# Output of a DFT surrogate for real and hypothetical materials (not calculations)

When La2SeCo3 in R-3m is calculated with ML-r²SCAN, the reflectance at a wavelength of 450 nm is 50.9 %.
We ran ML-r²SCAN on tetragonal Nb8In intermetallic in #139 and found that its reflectance at a wavelength of 450 nm is 53.8 %.
When hexagonal Te3PdCu2Mg3 in #189 is calculated with ML-r²SCAN, the reflectance at a wavelength of 450 nm is 38.1 %.
When tetragonal magnesium indium bismuth antimonide (Mg5In4Bi9Sb4) in #107 is calculated with ML-r²SCAN+rVV10, the reflectance at a wavelength of 450 nm is 66.1 %.
We ran ML-r²SCAN on rhombohedral Y4RuZr2 intermetallic in #166 and found that its reflectance at a wavelength of 450 nm is 51.2 %.
When trigonal Hf2Sc2Si3Hg4B3 in #156 is calculated with ML-r²SCAN, the reflectance at a wavelength of 450 nm is 50.9 %.
We ran ML-r²SCAN on tetragonal LaCo2Ti2 intermetallic in #129 and found that its reflectance at a wavelength of 450 nm is 56.5 %.
When tetragonal lanthanum magnesium zirconium oxide (La2MgZrO) in #123 is calculated with ML-r²SCAN, the reflectance at a wavelength of 450 nm is 56.6 %.
When tetragonal YRh2Ca4 intermetallic in #136 is calculated with ML-r²SCAN, the reflectance at a wavelength of 450 nm is 49.9 %.
When SrCu4Al2 in I4/mcm is calculated with ML-r²SCAN, the reflectance at a wavelength of 450 nm is 46.1 %.
We ran ML-r²SCAN on orthorhombic Si5Pd6P in #71 and found that its reflectance at a wavelength of 450 nm is 50.3 %.
We ran ML-r²SCAN on orthorhombic InGaSn4 intermetallic in #71 and found that its reflectance at a wavelength of 450 nm is 86.4 %.
When rhombohedral Zr5InAl5 intermetallic in #160 is calculated with ML-r²SCAN, the reflectance at a wavelength of 450 nm is 49.3 %.
We ran ML-r²SCAN on tetragonal LaMgSc4Ga4Pd2 in #111 and found that its reflectance at a wavelength of 450 nm is 49.4 %.
We ran ML-r²SCAN on Y2AuAl in P21/m and found that its reflectance at a wavelength of 450 nm is 42.9 %.
We ran ML-r²SCAN on CaHf4Ta3Ag4Sb12 in P3m1 and found that its reflectance at a wavelength of 450 nm is 45.7 %.